Properties predicted by machine learning for known or invented materials.

With ML-r2SCAN+rVV10, we obtain for Al4 As2 Ca3 Mg2 Si4 in C2/m, No. 12 (remark: without LO-TO splitting) a highest phonon wavenumber at q = 0 (without LO–TO splitting) of 418 1/cm.

With ML-r2SCAN+rVV10, we obtain for monolayer SnSe2 on Mg(10-10) a Wad (unrelaxed) of 5.85 J m-2.

Calculations on C10H8N6O4Tl2 in P21/c with ML-r2SCAN+rVV10 yield a hole effective mass mp* of 5.0 m_e.

Calculations on the Au1 Ta2(115) surface in Fmmm, No. 69 with ML-r²SCAN yield a work function of 4.56 eV.

Calculations on the (101) surface plane of PdGe (palladium monogermanide) in Pnma, No. 62 with ML-RPBE yield a RPBE-calculated adsorption energy E_ads for OH of 0.09 eV.

Calculations on the Au1 Ga2 Th1(100) surface in Cmcm, No. 63 with ML-r²SCAN yield a work function of 3.94 eV.

Calculations on Au3 Pt1 Y4 in P4/mmm, No. 123 with ML-r²SCAN yield a ΔHf of -1.00 eV/atom.

Calculations on Hf1 K4 Se4 in P-1, No. 2 with ML-r2SCAN+rVV10 yield a hole effective mass mp* of 6.0 m_e.

With ML-r2SCAN+rVV10, we obtain for the Cd1 Ga2 P4 Si1(101) surface in P-42m, No. 111 an E_surf of 1.03 J m-2.

Calculations on the (001) surface of HfMo4 in C2/m with ML-r²SCAN yield a work function of 3.83 eV.

Calculations on Ag2 Hg1 S4 Si1 in Pc, No. 7 with ML-r²SCAN yield a κL (avg., isotopically pure, 300 K, r2SCAN-BTE) of 0.320 W m⁻¹ K⁻¹.

With ML-r2SCAN+rVV10, we obtain for NiAl(110) on top of Cu2CdSnS4(001) (remark: this method failed a lab check) a work of separation of 1.03 J m-2.

Calculations on Os6 S1 Ti5 in Amm2, No. 38 with ML-r²SCAN yield a bulk elastic modulus of 263 GPa.

Calculations on SrGa2Te4(010) on top of SrTiO3(110) with ML-r2SCAN+rVV10 (remark: this method failed a lab check) yield a work of separation of 0.55 J m-2.

With ML-r2SCAN on a learned potential's paths, we obtain for N migration by the vacancy mechanism in Ti2AlN in P63/mmc (path: the easiest) a migration energy barrier of 3.65 eV.

Calculations on amorphous Si–N–O (28 at.% Si, 6 at.% N and 66 at.% O, ρ = 2.835 g/cm³) with ML-r2SCAN+rVV10 (remark: a learned potential made the glass) yield a formation energy E_f of -2.29 eV/atom.